Estimated by a model fitted to DFT

{"compound": "MgH2(100)/BaMg2As2(10-11)", "method": "estimated r2SCAN+rVV10", "work of separation (WoS) [J/m2]": 0.51}